Rough figures, taken from calculations and perturbed at random.

If you need the valence band offset E_v(film) − E_v(substrate) for CuGaSe2(103) deposited on BaMg2P2(10-11), approximate r2SCAN+rVV10 with HSE06 band edges gives -1.04 eV.
Approximate r2SCAN+rVV10 with HSE06 band edges valence band offset E_v(film) − E_v(substrate) for InP(110) deposited on LaOF(100): 2.8 eV.
The table lists the approximate r2SCAN+rVV10 with HSE06 band edges valence band offset E_v(film) − E_v(substrate) for AlGaN2(010) [wurtzite (10-10)] deposited on ZnO2H2(001) as 0.5 eV.
As for Cd2GeAs4(001) deposited on TeO2(100), the valence band offset E_v(film) − E_v(substrate) with approximate r2SCAN+rVV10 with HSE06 band edges comes out at about 2.32 eV.
Using approximate r2SCAN+rVV10 with HSE06 band edges, we find that the valence band offset E_v(film) − E_v(substrate) for ferroelectric orthorhombic HfO2(100) deposited on CaSO4(010) is about 0.35 eV.
This section concerns zinc-blende BN(111)B deposited on KLaS2(0001), whose valence band offset E_v(film) − E_v(substrate) in approximate r2SCAN+rVV10 with HSE06 band edges is 0.66 eV.
Q: What is the approximate r2SCAN+rVV10 with HSE06 band edges valence band offset E_v(film) − E_v(substrate) for SnSe2(0001) deposited on Cu2ZnGeSe4(101)? A: -0.3 eV.
This section concerns Zr3GeO8(001) deposited on polar orthorhombic ZrO2(100), whose valence band offset E_v(film) − E_v(substrate) in approximate r2SCAN+rVV10 with HSE06 band edges is 0.4 eV.
